Machine-learning estimates for real and hypothetical materials (not simulated directly):

Formula	Symmetry	Method	Remark	Result
Hf13Mn3NbPd4	C2/m	ML-r2SCAN meta-GGA	-	ħω_p 2.06 eV
amorphous As43Ag9Se48	-	ML-r2SCAN+rVV10	a learned potential made the glass	modulus of elasticity 21.9 GPa
a-Si0.84Al0.16O1.92	-	ML-r2SCAN meta-GGA	a learned potential made the glass	estimated band gap including tail states 5.05 eV
Ca6Pd5	Immm	ML-r2SCAN meta-GGA	-	bulk modulus 48.8 GPa